Compound  Symmetry  Case  Functional  Result
Pt2 Ti1 Zn1  I4/mmm  -  ML-DFT (r2SCAN)  predicted band gap 0.00 eV
Ge6 Mn6 Ni1  Immm  (015) facet  ML-DFT (r2SCAN)  work function 4.43 eV